glassy La–Hf–Ti–Y–O (14.6 at.% La, 8.8 at.% Hf, 8.4 at.% Ti, 4.8 at.% Y and 63.4 at.% O) by ML-r2SCAN+rVV10 (remark: a learned potential made the glass) => mass per unit volume 6.40 g/cm^3
CsK2AgO2 (I4/mmm) by ML-r²SCAN => α_V/3 at 300 K 23.8 ×10⁻⁶ K⁻¹
NaNbO3/NaxAg1−xTaO3 (x = 0.5) heterojunction, strained to Ba0.5Pb0.5TiO3 (001) by an ML model of a dielectric-dependent hybrid+SOC (remark: this method failed a lab check) => E_c(second layer) - E_c(first layer) 0.61 eV
NaBaPdH3 (P6_3/mmc) by ML-r²SCAN => electron band mass 0.62 m0